Bi₂GeSe₄ [Pnma], native Se interstitial, defect formation energy minimized over growth conditions by ML-r²SCAN with HSE06 band edges (remark: further charges may be stable) -> formation energy ΔE_f with the Fermi level at the center of the bandgap 1.21 eV
La₂₇.₆Ge₁₀.₃Ti₁.₆Sc₁.₆O₄₁.₂N₁₇.₇ glass by ML-r2SCAN meta-GGA (remark: a learned potential made the glass) -> predicted band gap including tail states 2.79 eV
a-HfO₂ covered by crystalline HfAlC₂ by ML-r2SCAN meta-GGA (remark: a learned potential made the glass) -> rigid work of separation 3.27 J/m²
a-Al₂O₃ covered by crystalline SiSc by ML-r2SCAN meta-GGA (remark: a learned potential made the glass; this method failed a lab check) -> effective gate work function φ_m,eff 3.56 eV
Pt₄CuIn₄ [P6̄m2] by ML-r2SCAN meta-GGA -> modulus of rigidity 41.3 GPa
KCaVO₄ [Pnma] by ML-r²SCAN, with HSE06's ε∞ -> ε(0) 9.4
InAu₃Zn₄ [R3̄m] by ML-r2SCAN meta-GGA -> heat of formation -0.15 eV atom⁻¹
RhZn on amorphous Al2O3 with 4.5 O/nm² between them by ML-r2SCAN meta-GGA (remark: a learned potential made the glass; this method failed a lab check) -> effective gate work function φ_m,eff 5.33 eV
BaInNb₂N₅ [P2₁2₁2₁], missing Ba atom, defect formation energy minimized over growth conditions by ML-r²SCAN with HSE06 band edges (remark: further charges may be stable) -> formation energy ΔE_f with the Fermi level at the center of the bandgap 3.42 eV
NbPd₃/Ga₂AsP(001) by ML-r2SCAN meta-GGA -> γ_int 0.56 J/m²
MoSiCH glass (atomic ratio Mo:Si:C:H = 22:24:32:22, 2.138 g/cc) by ML-r2SCAN meta-GGA (remark: a learned potential made the glass) -> static dielectric constant 13.1
ZrAlSi glass (atomic ratio Zr:Al:Si = 47:10:43) by ML-r2SCAN meta-GGA (remark: a learned potential made the glass) -> formation energy -0.59 eV atom⁻¹
FrCuScF₆ [Imma] by ML-r2SCAN meta-GGA -> hole effective mass 13.9 m_0
Li₄Mg₃(AsO₄)₃Br [P4̄3n] by ML-r2SCAN meta-GGA (remark: without LO-TO splitting) -> highest optical phonon frequency at Γ 879 cm^-1
GePSe glass (atomic ratio Ge:P:Se = 4:32:64) by ML-r²SCAN+D3 (remark: a learned potential made the glass) -> formation energy -0.08 eV atom⁻¹
GaAs₀.₅₆₂₅Sb₀.₄₃₇₅/GaAs₀.₂₅P₀.₅Sb₀.₂₅ heterojunction, (001) orientation, at the in-plane lattice constant of GaAs by ML-HSE06+SOC (remark: this method failed a lab check) -> valence band offset ΔE_v (positive if lower in GaAs₀.₂₅P₀.₅Sb₀.₂₅) 0.45 eV
ScNiTe₃S [P3̄m1] by ML-PBEsol+SOC -> electron-phonon resistivity at 300 K 60 uOhm cm
a-HfO₂ covered by crystalline Sc₃Hf by ML-r2SCAN meta-GGA (remark: a learned potential made the glass; this method failed a lab check) -> effective gate work function φ_m,eff 3.44 eV
GeSe monolayer in contact with NiAl(110) by ML-r²SCAN+rVV10 with HSE06 band edges (remark: this method failed a lab check) -> E_c − E_F at the interface 1.04 eV
Sn(100) on LiF(110) by ML-r²SCAN+rVV10 with HSE06 band edges -> E_c − E_F at the interface 6.11 eV
MoSe₂ monolayer in contact with Bi(0001) by ML-r²SCAN+rVV10 with HSE06 band edges (remark: this method failed a lab check) -> E_c − E_F at the interface 0.30 eV
Rb2TiFBr5 [I4mm] by ML-r²SCAN+rVV10 -> m_e* 3.1 m_0
tetragonal TiAl₃(001)/zinc-blende AlSb(110) Schottky contact by ML-r²SCAN+rVV10 with HSE06 band edges (remark: this method failed a lab check) -> E_c − E_F at the interface 0.93 eV
(100)-oriented GePr₂S₄ surface [I4̄2d] by ML-r²SCAN+rVV10 (remark: 4f levels left out) -> VBM depth below vacuum 4.89 eV
cubic LaAlO₃(110) deposited on hexagonal LaSeF(0001) by ML-r²SCAN+rVV10 (remark: this method failed a lab check) -> work of separation 1.32 J/m²
SrCaSn(PO₄)₂ [P2₁/m] by ML-HSE06 hybrid DFT -> predicted band gap E_g 5.29 eV
TiSnS₂ [R3̄m], v_{S} migration, path: the easiest by ML-r²SCAN on a learned potential's paths -> migration barrier 1.15 eV
Li₈Nb₃AsO₁₄ [P312] by ML-r2SCAN meta-GGA -> ε(0) 25.7
Sc₂₃.₆Al₆.₂Si₆.₂Y₂.₇O₆₁.₂ glass by ML-r2SCAN meta-GGA (remark: a learned potential made the glass) -> predicted band gap including tail states 4.21 eV
La6AgSn [I4/mmm] by ML-r2SCAN meta-GGA -> modulus of rigidity 19.0 GPa
(111)-oriented TiCr₂Ge surface [I4/mmm] by ML-r2SCAN meta-GGA -> work function Φ 3.90 eV
In0.1875Al0.125Ga0.6875As0.75P0.25/In0.125Al0.125Ga0.75As on GaP(001) by ML-HSE06+SOC (remark: this method failed a lab check) -> valence band offset ΔE_v (positive if lower in In₀.₁₂₅Al₀.₁₂₅Ga₀.₇₅As) -0.13 eV